* NaCrTiS4 (space group Cm): ML-r2SCAN+rVV10 mean linear thermal expansion at 300 K 18.2 ppm/K
* Ca3Ta2Al18 (space group Fd-3m): ML-r2SCAN meta-GGA mean linear thermal expansion at 300 K 12.2 ppm/K
* CaMgPt2O6 (space group Cc): ML-r2SCAN, quasi-harmonic to first order mean linear thermal expansion at 300 K by r2SCAN 6.5 10⁻⁶/K
* GaNbO4 (space group Pbcn): ML-r2SCAN, quasi-harmonic to first order mean linear thermal expansion at 300 K by r2SCAN 6.2 10⁻⁶/K
* Sc2GaN (space group P63/mmc): ML-r2SCAN meta-GGA mean linear thermal expansion at 300 K 10.2 ppm/K
* CsVP2 (space group Fd-3m): ML-r2SCAN, quasi-harmonic to first order mean linear thermal expansion at 300 K by r2SCAN 8.5 10⁻⁶/K
* Ti10Al5Ge2N3 (space group P63/mmc): ML-r2SCAN meta-GGA mean linear thermal expansion at 300 K 8.6 ppm/K
* Ba2CdAs2 (space group R3m): ML-r2SCAN+rVV10, quasi-harmonic to first order mean linear thermal expansion at 300 K by r2SCAN 13.4 10⁻⁶/K
* RbZnFe16 (space group Im-3m): ML-r2SCAN, quasi-harmonic to first order mean linear thermal expansion at 300 K by r2SCAN 14.2 10⁻⁶/K
* KTlRe2O8 (space group P21): ML-r2SCAN+U mean linear thermal expansion at 300 K 22.2 ppm/K
* Sr3Hg3W2O12 (space group P-1): ML-r2SCAN, quasi-harmonic to first order mean linear thermal expansion at 300 K by r2SCAN 9.4 10⁻⁶/K
* Ag3P (space group Fm-3m): ML-r2SCAN+rVV10, quasi-harmonic to first order mean linear thermal expansion at 300 K by r2SCAN 27.3 10⁻⁶/K
* BeWN2 (space group P21): ML-r2SCAN, quasi-harmonic to first order mean linear thermal expansion at 300 K by r2SCAN 4.5 10⁻⁶/K
* CePt3B (space group P4mm): ML-r2SCAN, quasi-harmonic to first order mean linear thermal expansion at 300 K by r2SCAN 9.2 10⁻⁶/K
* ScAsO4 (space group I41/amd): ML-r2SCAN, quasi-harmonic to first order mean linear thermal expansion at 300 K by r2SCAN 4.9 10⁻⁶/K
* Ho6IrO12 (space group R-3): ML-r2SCAN, quasi-harmonic to first order mean linear thermal expansion at 300 K by r2SCAN 7.6 10⁻⁶/K